Neither calculated nor measured, every value below is a machine-learned model's estimate of what the named method would find. Some random noise has been added.

With exchange and correlation described by ML-predicted DFT (r2SCAN), the bulk-to-interface segregation energy for interstitial platinum where ScGe meets Si(110) (remark: an idealized interface) is -2.3 eV.
Question: For the amorphous Ti0.8B0.2O1.63N0.18/SiGe(001) interface with the B_i defect (remark: an idealized interface; a learned potential made the glass), what is the segregation energy (energy change on moving the dopant from inside the semiconductor to its most stable interface site) in ML-predicted DFT (r2SCAN)? Answer: about -1.9 eV.
Evaluating the segregation energy (negative when the best interface site is more stable than a site inside the semiconductor) for a single oxygen interstitial at the PdSi/Ge(111) interface (remark: an idealized interface) with ML-predicted DFT (r2SCAN) gives -1.10 eV.
The ML-predicted DFT (r2SCAN) functional places the segregation energy (minimum dopant energy over interface sites minus its energy within the semiconductor) for the Ta_i defect at the BeAu/Si(111) interface (remark: an idealized interface) at -2.02 eV.
The ML-predicted DFT (r2SCAN) prediction for the segregation energy of substitutional aluminum on the Si site in the interfacial region of VCoSi/Si(111) (remark: an idealized interface) is -1.10 eV.
Within the ML-predicted DFT (r2SCAN) approximation, the segregation energy per dopant atom for tellurium on a host lattice site at the junction of Zr2Cu and Si(001) (remark: an idealized interface) takes the value -2.4 eV.
The ML-predicted DFT (r2SCAN) number for the interfacial dopant segregation energy of one aluminum atom in an interstitial position at the plane of contact between Ta5Si3 (relaxed from COD 1528331) and Si(111) (remark: an idealized interface) is -2.0 eV.
